Estimated by a model fitted to DFT

## β-Mo$_2$N (100)/cubic TmMg (110)
estimated r²SCAN+rVV10 results
work of separation (WoS): 3.04 J/m2

## P4/nmm AgLaOS(001) on F-43m ScPtSb(100)
estimated r²SCAN+rVV10 results
work of separation (WoS): 1.51 J/m2

## Fm-3m Cu(110) on I4/mcm Ta2Ni(110)
estimated r²SCAN+rVV10 results
work of separation (WoS): 4.38 J/m2

## hexagonal BaAgSb (0001)/orthorhombic PbO (100)
estimated r²SCAN+rVV10 results
work of separation (WoS): 0.36 J/m2

## orthorhombic Y$_3$Ge$_4$ (001)/rutile CoF$_2$ (100)
estimated r²SCAN+rVV10 results
remark: this method failed a lab check: work of separation
work of separation (WoS): 1.72 J/m2

## hexagonal Ti$_5$Si$_3$ (0001)/C15 YPt$_2$ (100)
estimated r²SCAN+rVV10 results
work of separation (WoS): 3.65 J/m2

## CoAl(110) on NbC(001) (rock salt structure)
estimated r²SCAN+rVV10 results
remark: this method has passed no lab check, and failed one on pairs that react
interfacial cleavage energy: 2.67 J/m2

## cubic YZn (110)/tetragonal TaTe$_4$ (100)
estimated r²SCAN+rVV10 results
work of separation (WoS): 1.66 J/m2

## hexagonal NbAu$_2$ (11-20)/tetragonal Ba$_2$ZnN$_2$ (001)
estimated r²SCAN+rVV10 results
remark: this method failed a lab check: work of separation
work of separation (WoS): 1.33 J/m2

## Sn(100) on B-ended TiB2(0001) (aluminium diboride structure)
estimated r²SCAN+rVV10 results
remark: this method has passed no lab check, and failed one on pairs that react
interfacial cleavage energy: 2.24 J/m2

## tetragonal Mo$_5$Si$_3$ (100)/M-LiTa$_3$O$_8$ (010)
estimated r²SCAN+rVV10 results
remark: this method failed a lab check: work of separation
work of separation (WoS): 1.71 J/m2

## MAX-phase Zr$_2$InN (10-10)/cubic V$_3$Sn (100)
estimated r²SCAN+rVV10 results
work of separation (WoS): 2.37 J/m2